YMgAg4Zn2 (space group R-3m, #166) by ML-r²SCAN → free-carrier plasma frequency 6.16 eV